Fe$_{3}$Si contact on InGaAs$_{2}$(001)
functional: ML-r2SCAN with HSE06 band edges
remark: this method failed a lab check
electron barrier: -0.1 eV

(0001)-oriented PtFeO$_{3}$ surface in R-3, #148
functional: ML-r2SCAN+U
ionization energy: 5.1 eV